Estimated by a model fitted to DFT

Ce(111) on SrO(110) (rock salt structure) was studied in surrogate r²SCAN+rVV10 (remark: this method failed a lab check: a work of adhesion's change between two substrates), where its work of separation W_sep equals 1.83 J m⁻².
Within surrogate r²SCAN+rVV10, C2/m CuNbO3(110) on Cmcm CaSO4(100) is found to have a work of separation W_sep of 0.88 J m⁻².
PbBr₂(001) with a LaCuOS(101) overlayer was studied in surrogate r²SCAN+rVV10, where its work of separation W_sep equals 0.62 J m⁻².
Within surrogate r²SCAN+rVV10, YZn(111) with a Hf₃Al₃C₅(0001) overlayer is found to have a work of separation W_sep of 2.84 J m⁻².